Surrogate-model predictions

formula & theory & remark & work of separation W$_{sep}$ [J/m2] \\
\hline
P6/mmm LaZn5(10-10) on Pm-3m VRh3(100) & estimated r²SCAN+rVV10 & - & 3.95 \\
Immm RbO(011) on top of R$\bar{3}$ CaMgC$_{2}$O$_{6}$(10$\bar{1}$1) & estimated r²SCAN+rVV10 & - & 0.64 \\
Pm$\bar{3}$n Cr$_{3}$Si(110) on top of C2/m Nb$_{6}$C$_{5}$(110) & estimated r²SCAN+rVV10 & - & 5.75 \\
P2$_{1}$/c Ba$_{2}$Bi$_{2}$O$_{5}$(100) on top of C2/m AlNbO$_{4}$(001) & estimated r²SCAN+rVV10 & - & 0.7 \\
P4/nmm HfSiS(001) on R-3c AlF3(01-12) & estimated r²SCAN+rVV10 & this method failed a lab check: work of separation & 0.54 \\
P6$_{3}$/mmc ZrNi$_{3}$(10$\bar{1}$1) on top of R$\bar{3}$m CaCN$_{2}$(11$\bar{2}$0) & estimated r²SCAN+rVV10 & this method failed a lab check: work of separation & 1.32 \\
Fm$\bar{3}$m SrO(100) on top of Pnnm OsP$_{2}$(101) & estimated r²SCAN+rVV10 & - & 0.96 \\
P63/mmc BaNiO3(11-20) on Fm-3m K2SnCl6(110) & estimated r²SCAN+rVV10 & - & 0.72 \\
Im$\bar{3}$m Nb(110) on top of P$\bar{4}$m2 InGaSb$_{2}$(100) [zincblende (110)] & estimated r²SCAN+rVV10 & this method failed a lab check: work of separation & 2.4 \\
P$\bar{3}$m1 Ag$_{2}$F(01$\bar{1}$1) on top of P$\bar{3}$m1 CaZn$_{2}$P$_{2}$(10$\bar{1}$1) & estimated r²SCAN+rVV10 & this method failed a lab check: work of separation & 1.11 \\
Im$\bar{3}$m Mo(100) on top of F$\bar{4}$3m BeSe(110) & estimated r²SCAN+rVV10 & this method failed a lab check: work of separation & 1.95 \\
Fm$\bar{3}$m NdSe(100) on top of I4$_{1}$/a CaWO$_{4}$(001) & estimated r²SCAN+rVV10 & this method failed a lab check: work of separation & 0.84 \\
P6/mmm MgB$_{2}$(10$\bar{1}$0) on top of Fm$\bar{3}$m KCl(110) & estimated r²SCAN+rVV10 & this method failed a lab check: work of separation & 0.65 \\
Pbcn Mo$_{2}$C(101) on top of P4/mmm NbRu(101) & estimated r²SCAN+rVV10 & - & 4.72 \\
P63/mmc Ru(10-10) on F-43m InAs(110) & estimated r²SCAN+rVV10 & this method failed a lab check: work of separation & 2.59 \\
P4/mmm MnIr(110) on Fm-3m LiBr(110) & estimated r²SCAN+rVV10 & this method failed a lab check: work of separation & 0.79 \\
Fm$\bar{3}$m ThN(111) on top of Pm$\bar{3}$m HfIr$_{3}$(111) & estimated r²SCAN+rVV10 & - & 4.42 \\
Im-3m Li(110) on I4/mcm Nb5Ge3(101) & estimated r²SCAN+rVV10 & - & 1.97 \\
I4/mmm Pt$_{2}$Si(112) on top of Pnma SrSnO$_{3}$(001) & estimated r²SCAN+rVV10 & this method failed a lab check: work of separation & 1.81 \\
Ba(110) in contact with HfO$_{2}$(111) (baddeleyite type) & estimated r²SCAN+rVV10 & this method failed a lab check: a work of adhesion's change between two substrates & 0.89 \\
P6/mmm LaZn$_{5}$(10$\bar{1}$0) on top of Fm$\bar{3}$m Ir(100) & estimated r²SCAN+rVV10 & - & 4.79 \\
P6$_{3}$/mmc ZrNi$_{3}$(10$\bar{1}$0) on top of Cmcm TaB(010) & estimated r²SCAN+rVV10 & - & 5.38 \\
Im$\bar{3}$m Na(110) on top of Im$\bar{3}$m Ta(111) & estimated r²SCAN+rVV10 & - & 1.4 \\
Pb(111) on Ca-ended CaTiO3(010) (orthorhombic perovskite structure) & estimated r²SCAN+rVV10 & this method failed a lab check: a work of adhesion's change between two substrates & 0.45 \\